- Ba3La3GdZn9(010) surface in Pnma, orthorhombic: ML-PBEsol electron work function 2.64 eV